Crystal & Method & Remark & Work per unit area to separate the interface into two free surfaces [J/m^2] \\
\hline
Cmcm Fe3Al2Si4(001) on R-3m Sb(0001) & ML-r2SCAN+rVV10 & this method failed a lab check & 1.6 \\